{"compound": "VTiCa2N4", "space_group": "P21/m", "method": "ML-r2SCAN", "formation energy from the elements [eV/atom]": -1.46}